Estimates, from a fitted model

Columns: ML-estimated elastic stiffness c_13 [gigapascals]; ML-estimated modulus of compression [GPa]; ML-estimated thermal conductivity [W/(m K)]; ML-estimated Debye temperature Θ_D [K]
Al0.1InN0.9: 90 130 16.6 382
SO1.4H0.6: 6.1 12 2.10 234
GaClO: 12 32 6.4 280
NdZr3Be39: 28 120 40.1 893
FeAsSe4: 23 30 2.51 212
lithium tetrafluoroaluminate: 54 77 7.0 602
Cr3Ga12Pt: 57 100 6.3 306
Nb3V4H3O19: 54 64 2.28 406